formula  symmetry  system  functional  result
rhombohedral ordered In0.2Al0.8Sb  R3m  Al/In site exchange, charge: 0  ML-r²SCAN+rVV10  energy to exchange two nearby atoms -0.16 eV
triclinic B2Fe2MoPt  P-1  migration of the Pt interstitial, path: the easiest  ML-r²SCAN on a learned potential's paths  migration barrier 0.91 eV